* Na₃FeS₃ [P2₁/c], T = 300 K: ML-r²SCAN+rVV10 κ_lat without phonon-isotope scattering 0.89 W/mK
* P₂Te₃ [R-3], T = 300 K: ML-r²SCAN κ_lat without phonon-isotope scattering 0.93 W/mK
* RuCuZnGeS₄ [I-4], temperature: 300: ML-r²SCAN isotopically pure average lattice thermal conductivity at 300 K (r2SCAN, BTE) 7.8 W/mK
* Zn₄OSe₃ [P6₃cm], T = 300 K: ML-r²SCAN κ_lat without phonon-isotope scattering 8.0 W/mK
* CdCO3 [R-3c]: ML-r²SCAN isotopically pure average lattice thermal conductivity at 300 K (r2SCAN, BTE) 4.4 W/mK
* potassium indium tungstate [Cm], T = 300 K: ML-r²SCAN κ_lat without phonon-isotope scattering 1.82 W/mK
* In(PtO₃)F [Pnna]: ML-r²SCAN isotopically pure average lattice thermal conductivity at 300 K (r2SCAN, BTE) 12.2 W/mK
* C₁₈H₁₆S₂ [P-1], T = 300 K: ML-r²SCAN+rVV10 κ_lat without phonon-isotope scattering 1.92 W/mK
* LiCd₂AlS₄ [Pmn2₁], temperature: 300: ML-r²SCAN+rVV10 isotopically pure average lattice thermal conductivity at 300 K (r2SCAN, BTE) 5.4 W/mK
* W₂Se₃S [P-6m2], T = 300 K: ML-r²SCAN+rVV10 κ_lat without phonon-isotope scattering 64 W/mK
* Ga₂GeAs₂ [R3m], T = 300 K: ML-r²SCAN κ_lat without phonon-isotope scattering 34 W/mK
* Cs2UO2Cl4 [C2/m], at 300 K: ML-r²SCAN+U κ_lat without phonon-isotope scattering 0.48 W/mK
* CaTcScO₆ [C2/c], T = 300 K: ML-r²SCAN+U κ_lat without phonon-isotope scattering 3.4 W/mK
* Zn₂SiSe₄ [I-42m], T = 300 K: ML-r²SCAN κ_lat without phonon-isotope scattering 7.9 W/mK
* Ge₇SiO₁₆ [Fmmm], T = 300 K: ML-r²SCAN κ_lat without phonon-isotope scattering 32.0 W/mK
* Ca₂In₃AgP₂SeS₃ [P-4m2], T = 300 K: ML-r²SCAN κ_lat without phonon-isotope scattering 1.67 W/mK
* cadmium thiogallate [P-3m1]: ML-r²SCAN+rVV10 isotopically pure average lattice thermal conductivity at 300 K (r2SCAN, BTE) 7.7 W/mK
* Sm₂GeO₂(BO₃)₂ [C2/c], T = 300 K: ML-r²SCAN κ_lat without phonon-isotope scattering 3.3 W/mK
* Ca₂V₂SiNi₂O₁₀ [P-42₁m], T = 300 K: ML-r²SCAN+U κ_lat without phonon-isotope scattering 3.05 W/mK
* Cs₂MnTe₂ [Ibam], T = 300 K: ML-r²SCAN+rVV10 κ_lat without phonon-isotope scattering 0.74 W/mK
* Ag₂SrSiSeS₃ [Cm]: ML-r²SCAN isotopically pure average lattice thermal conductivity at 300 K (r2SCAN, BTE) 0.69 W/mK
* Mg5Al2Si2N8 [Pbcn], at 300 K: ML-r²SCAN κ_lat without phonon-isotope scattering 13.9 W/mK
* BeMgSn₂P₄ [I-4]: ML-r²SCAN+rVV10 isotopically pure average lattice thermal conductivity at 300 K (r2SCAN, BTE) 24.1 W/mK
* SrS2O7 [P-1], at 300 K: ML-r²SCAN κ_lat without phonon-isotope scattering 0.74 W/mK